ML estimates for known or invented materials (not simulated directly):

At the ML-HSE06 hybrid DFT level, C₉H₁₁ClAgN₆ (space group Pmn2₁) shows a predicted E_g^dir of 3.59 eV.
At the ML-r²SCAN+rVV10 and r²SCAN level, RbBaPS₄ (space group Pnma) shows a Fröhlich coupling constant α for electrons of 3.22.